The following values are all machine-learning estimates of the named functional's results, rather than calculations or measurements. Some random noise has been added.

Evaluating the E_b for neutral pair from neutral constituents (positive = bound) for the complex formed by C at an interstitial site and a substitutional vanadium impurity at the Si site in zinc-blende Si0.5Ge0.5 (an ordered alloy) with surrogate hybrid DFT (HSE06) gives about 2.7 eV.
Evaluating the segregation energy (energy change on moving the dopant from inside the semiconductor to its most stable interface site) for the chromium monogermanide/silicon(111) heterointerface hosting a substitutional aluminum atom (remark: an idealized interface) with surrogate DFT (r2SCAN) gives -1.7 eV.
For the defect in α-Ge made by adding gold at an interstitial site to the As4V complex (remark: all defects neutral), the interstitial-to-cluster binding energy at the surrogate hybrid DFT (HSE06) level of theory is 3.28 eV.
Surrogate hybrid DFT (HSE06) puts the binding energy of the complex (neutral defects, energy released on pairing) for a bromine–nickel defect pair (BrGe–NiGe) in diamond-cubic Ge at 1.95 eV.
Note on interstitial chlorine in the interfacial region of niobium-germanium/silicon(001) (remark: an idealized interface): bulk-to-interface segregation energy with surrogate DFT (r2SCAN) is about -2.44 eV.
In surrogate DFT (r2SCAN), the interface segregation energy associated with fluorine at an interstitial site at the junction of Ir2Si and germanium(110) (remark: an idealized interface) is -2.0 eV.
The binding energy (neutral defects, isolated defects minus complex) that surrogate hybrid DFT (HSE06) assigns to an aluminum dopant on a lanthanum site paired with a vanadium dopant on a lanthanum site in hexagonal lanthanum(III) oxide (P-3m1, #164) is 0.59 eV.
